Throughout this document, values are a machine-learned model's estimates of what the named functional would produce, not calculations or measurements. Some random noise has been added.

Turning to an extra Cu atom between lattice sites attached to the vacancy-centred GaV cluster in germanium, the ML-HSE06 interstitial binding energy (relative to the existing neutral cluster and a distant neutral interstitial, positive if bound) amounts to 3.4 eV.
Note on one As atom in place of a host Si atom adjacent to the Te_Si substitutional defect in Si (Fd-3m): binding energy (energy released when two neutral defects form a neutral pair) with ML-HSE06 is 0.4 eV.
At the ML-HSE06 level, the neutral binding energy (referenced to the two isolated neutral defects, positive if pairing is favoured) for SiGe containing Na occupying one Si site and the Ni interstitial as nearest neighbours is 1.85 eV.
Within the ML-HSE06 approximation, the neutral-pair binding energy for the nearest-neighbour pair of In on the Ge sublattice and one W atom in place of a host Ge atom in germanium takes the value 0.08 eV.
With ML-HSE06, the binding energy for the Mg-on-Ge substitution in the first coordination shell of a single Ni interstitial in Ge (Fd-3m) (remark: all defects neutral) is 1.35 eV.
Applied to interstitial B immediately neighbouring a single Ga atom replacing Ge in SiGe, ordered as zinc blende (the real alloy is random), ML-HSE06 gives the complex binding energy (sum of the two neutral formation energies minus that of the neutral pair) as 1.79 eV.
The ML-HSE06 data give the neutral-pair binding energy for the Nb_Ge substitutional defect and one Na atom in place of a host Si atom in adjacent positions in the SiGe, ordered as zinc blende (the real alloy is random) lattice as 2.9 eV.
At the ML-HSE06 level, the full dissociation energy (cost of separating the cluster into a vacancy and individual dopants, all neutral) for the SnSeV complex in Si (Fd-3m) is 3.7 eV.
